# Surrogate-model predictions for real and hypothetical materials

[ML-r²SCAN] Ba3Ca7Cu3Hg5 (P63mc): magnetisation = 0.02 T
[ML-r2SCAN+U] Mg3Ho3V2N12 (C2/c) (remark: 4f moments left out): magnetisation = 0.03 T